matlockite-type bismuth oxychloride (001) with a Pt3Sn(111) overlayer by ML-r²SCAN+rVV10 with HSE06 band edges -> n-type Schottky barrier 0.36 eV
SrMg2Bi2(0001)/Bi2Te2S(0001) heterointerface by ML-r²SCAN+rVV10 with HSE06 band edges -> valence band lineup (SrMg2Bi2 measured from Bi2Te2S) 1.54 eV
triclinic K3Rb2Fe5Se10 (P1) by ML-DFT-r2SCAN -> shear modulus μ 8.0 GPa
bilayer LuCI by ML-r²SCAN+rVV10 (remark: this method failed a lab check) -> separation energy per unit area 0.266 J m⁻²
cubic Y12Ni6Ag (Im-3) by ML-DFT-r2SCAN -> free-carrier plasma frequency 1.65 eV
triclinic Bi2Ni2S5 (P-1), temperature: 300 by ML-r²SCAN+rVV10 -> direction-averaged phonon thermal conductivity of the isotopically pure crystal at room temperature from the Boltzmann transport equation with r2SCAN 1.61 W/m-K
rhombohedral La2CoFeSe6 (R-3) by ML-r²SCAN+U (remark: without LO-TO splitting) -> ω_max(Γ) 250 1/cm
largely disordered SrGa gate electrode on a-ZrO2, with 7 interfacial O atoms per nm² by ML-DFT-r2SCAN (remark: a learned potential made the glass; this method failed a lab check) -> Φ_m,eff 3.58 eV
rhombohedral BaZr(LaO3)2 (R-3c), Al on the Zr site by ML-r²SCAN with HSE06 band edges (remark: further charges may be stable) -> (0/−1) level relative to the valence band maximum 1.24 eV
hexagonal Rh15S19 (P63/m), neutral S vacancy, S-rich by ML-DFT-r2SCAN -> defect formation energy 2.46 eV
monolayer MoSi2N4 contacted by copper(100) by ML-r²SCAN+rVV10 -> W_ad (unrelaxed) 0.50 J m⁻²
Ho3Cu3VSi2 (Pnma) by ML-DFT-r2SCAN -> ΔE_f -0.51 eV/atom